Properties predicted by machine learning for known or invented materials (not simulated directly):

With ML-r2SCAN+rVV10, we obtain for the cubic GaP(100)/monoclinic NbAs2(10-1) interface (remark: this method failed a lab check) a work of separation of 1.35 J/m².
Calculations on AlCa2GaO7Si [#143] with ML-r2SCAN+rVV10 yield a bulk modulus of 114 GPa.
Calculations on the (210) surface plane of cesium fluoride (CsF) [#225] (from the bulk band edges) with ML-DFT-HSE06 yield an ionization potential of 6.70 eV.
Calculations on strontium magnesium zinc nitride (SrMgZnN2) [#156] with ML-DFT-r2SCAN yield an electron effective mass of 0.199 m_e.